Machine-learning estimates, not calculations

TiO2 in I41/amd, mobile interstitial Al carrying total charge +1, anatase by ML-r2SCAN -> rate-limiting migration barrier 1.31 eV
wurtzite AlN in P63mc, extra N atom between lattice sites and one Cd atom in place of a host Al atom side by side by estimated HSE06 -> neutral-state association energy 2.21 eV
4H-SiC, one Nb atom in place of a host Si atom with one Ti atom in place of a host Si atom as its nearest neighbour by ML-predicted HSE06 -> complex binding energy, Nb_Si(0) + Ti_Si(0) → Nb_Si–Ti_Si(0) 0.29 eV
wurtzite ZnO in P63mc, Li substituting for Zn paired with Cr at an interstitial site at nearest-neighbour distance by ML-HSE06 -> binding energy (positive if they attract) (between neutral defects) 3.32 eV
zinc-blende GaAs, Hf at a Ga site paired with an extra, interstitial Co atom by ML-HSE06 -> binding energy evaluated at the conduction band's bottom 0 eV
LaAlO3 in R-3c, +5 state of the interstitial As atom, rhombohedral by ML-predicted r2SCAN -> energy barrier for diffusion (excluding formation) 2.68 eV
α-GaN, In_Ga substitutional defect directly beside substitutional Y on the Ga site by estimated HSE06 -> binding energy (positive if they attract) (In_Ga(0) + Y_Ga(0) → In_Ga–Y_Ga(0)) -0.05 eV
α-Al2O3, Ga on the Al sublattice with P occupying one O site as its nearest neighbour by ML-HSE06 (remark: shallow levels aren't counted) -> +3/+2 level relative to the VBM 1.97 eV
ferroelectric orthorhombic HfO2, nearest-neighbour pair of substitutional Sc on the Hf site and a single Ag atom replacing Hf by ML-HSE06 (remark: shallow levels aren't counted) -> transition level above valence band (-3/-4) 2.1 eV
rutile GeO2, single Co interstitial and the Sn_Ge substitutional defect on neighbouring sites by ML-estimated HSE06 -> binding energy in the neutral charge state 0.04 eV
monoclinic ZrO2, nearest-neighbour pair of the Li interstitial and an interstitial Cr atom by ML-HSE06 -> pair binding energy for a Fermi level at the host's own trapped hole's level -0.35 eV
cubic InP in F-43m, Cr at an interstitial site paired with the P vacancy at nearest-neighbour distance by ML-estimated HSE06 -> fixed-charge binding energy for v_P(-1) + Cr_i(+1) → v_P–Cr_i(0) 1.56 eV